Within ML-r²SCAN, the (10-1) surface of FrGa5As4P6 (space group Cm) is found to have an adsorption energy of N by r2SCAN of 0.63 eV. Ba3As14 (space group P21/c) was studied in ML-r²SCAN, where its electronic permittivity by r2SCAN equals 9.2. Within ML-r2SCAN+rVV10, the (101) surface of Sc2CuGe3 (space group Fmmm) is found to have a work function of 4.24 eV. Within ML-r²SCAN, Ta3Nb4W (space group P4/mmm) is found to have a resistivity at 300 K of 15.3 μΩ cm. Within ML-r²SCAN, Mn5Zn2Si3 (space group P4/mmm) is found to have a predicted band gap of 0.00 eV. Within ML-r²SCAN, K6Y17ScMn3Bi6O45 (space group Pm) is found to have an energy of formation of -2.89 eV per atom. Within ML-r²SCAN, Cs3RuH7 (space group Fmm2) is found to have an energy of formation of -0.31 eV per atom. Within ML-r²SCAN, largely disordered NiTa on amorphous ZrO2 with 2 O/nm² between them (remark: a learned potential made the glass; this method failed a lab check) is found to have an effective work function of 3.91 eV.